Wherever a method is named below, the value is a machine-learned estimate of what it would give, not a calculation or measurement. Some random noise has been added.

At the surrogate r2SCAN level, the relaxed work of separation (cost per unit area of detaching the film, with the impurity on the more favourable face) for the Cu(111)/corundum-type Al2O3(0001) interface after the addition of H at a coverage of 1/4 ML (remark: not checked against measurements) is 0.8 J/m².
This section concerns the W(110)-on-Mo-ended Mo2B(001) (CuAl2 structure) interface carrying 4.9 atoms of Mn per square nanometre (remark: not checked against measurements), whose work of adhesion (energy per area to part the interface into relaxed surfaces, leaving the impurity where the energy is lower) in surrogate r2SCAN is 4.9 J/m2.
Question: For Al(111) bonded to SnO2(110) (rutile structure) with 2.3e14 atoms/cm² of B in between (remark: this method failed a lab check: a work of adhesion's change between two substrates), what is the relaxed film-substrate work of separation in surrogate r2SCAN+rVV10? Answer: 1.92 J/m².
Surrogate r2SCAN+rVV10 interfacial work of separation (both surfaces relaxed, impurity retained by the one that binds it more strongly) for K(110) in contact with Ta-ended tungsten carbide-type TaN(0001) across an interface containing O at 6.7 atoms per nm² (remark: this method has passed no lab check, and failed one on pairs that react): 0.9 J/m2.
The surrogate r2SCAN+rVV10 functional places the relaxed work of separation (cost per unit area of detaching the film, with the impurity on the more favourable face) for Bi(0001) on B-ended aluminium diboride-type HfB2(0001) with B impurities at 1.2e15 cm⁻² between them (remark: this method has passed no lab check, and failed one on pairs that react) at 0.93 J/m².
